Crystal & Symmetry & System & Theory & Remark & Result \\
\hline
tetragonal Pt2Si(112)/fcc Cu(110) junction, fit 3 & - & - & ML-r2SCAN+rVV10 & this method failed a lab check & work of separation 3.15 J m-2 \\
amorphous Ge35N65 (density 2.714 g/cm³) & - & - & ML-r2SCAN+rVV10 & a learned potential made the glass & formation energy -0.01 eV atom⁻¹ \\
KTa0.5Sb0.5O3/PbSnO3 on Ba0.5Pb0.5HfO3(001) & - & - & an ML model of a dielectric-dependent hybrid + spin-orbit coupling & this method failed a lab check & valence-band edge of the first layer above that of the second layer -0.66 eV \\
FeNi2In & Fm-3m & paired In-on-Fe and Fe-on-In antisites, charge: 0 & ML-DFT (r2SCAN) & - & site-exchange energy for two neighboring atoms 0.23 eV \\
TiCo2/Si(111) stack & - & - & ML-DFT (r2SCAN) & - & specific interfacial energy 0.03 J m-2 \\
YGa2/InAs(100) stack & - & - & ML-DFT (r2SCAN) & - & specific interfacial energy -0.04 J m-2 \\
PtAlSi & Pmn21 & - & ML-DFT (r2SCAN) & - & bulk modulus B_0 158 GPa \\
TaAl & R-3m & (11-23) surface & ML-DFT (r2SCAN) & - & work function 4.28 eV \\
(190)-oriented GaMoTc surface & Cmcm & - & ML-DFT (r2SCAN) & - & work function 4.57 eV \\
SbYS & Pmmn & - & ML-r2SCAN+rVV10 & - & bulk modulus B_0 69 GPa \\
Na4Y3MoO8 & R-3m & - & ML-r2SCAN+U & - & predicted bandgap energy 3.40 eV \\
SrN3O7 & Pnma & neutral Sr vacancy, Sr-rich & ML-r2SCAN+U & - & energy of formation 10.23 eV \\
HgMo(SO4)2 & R-3 & - & ML-r2SCAN+U & - & conduction-band effective mass 4.2 m₀ \\
TiSi3O8 & P3221 & aluminum at the titanium position (AlTi) & ML-r2SCAN with HSE06 band edges & further charges may be stable & (0/-) acceptor level above the valence band 2.29 eV \\
ZnAl2Se4 & Cmcm & Zn migration by the interstitial mechanism, charge: 1, path: the easiest & ML-r2SCAN on a learned potential's paths & - & activation energy for migration 0.62 eV \\
CoSn2Si2 & P-4m2 & - & ML-DFT (r2SCAN) & - & predicted bandgap energy 0.00 eV \\
DyLuCu2O2Te2 & P4mm & - & ML-DFT (r2SCAN) & - & conduction-band effective mass 1.30 m₀ \\
Co2AlGe & P4/mmm & - & ML-DFT (r2SCAN) & - & room-temperature resistivity 9.8 μΩ·cm \\
amorphous (ZnO)0.659(In2O3)0.22(SnO2)0.122 & - & - & ML-r2SCAN+rVV10 & a learned potential made the glass & formation energy -1.66 eV atom⁻¹ \\
amorphous (SnO2)0.81(Al2O3)0.119(In2O3)0.071 & - & - & ML-DFT (r2SCAN) & a learned potential made the glass & zero-frequency dielectric constant 13.8 \\
rhombohedral RbNdS2(10-14) deposited on cubic BaSnO3(110) & - & - & ML-r2SCAN+rVV10 with HSE06 band edges & 4f levels left out & valence-band edge of the film above that of the substrate 2.23 eV \\
amorphous (TiO2)0.837(Y2O3)0.122(Nb2O5)0.041 & - & - & ML-r2SCAN+rVV10 & a learned potential made the glass & Young's modulus 121 GPa \\
amorphous Zr51B22Ir18Si9 & - & - & ML-DFT (r2SCAN) & a learned potential made the glass & volumetric mass density 8.40 g/cm3 \\
amorphous As25Te51Se24 & - & - & ML-r2SCAN with HSE06's shift & a learned potential made the glass; this method failed a lab check & predicted optical band gap (Tauc) 0.80 eV \\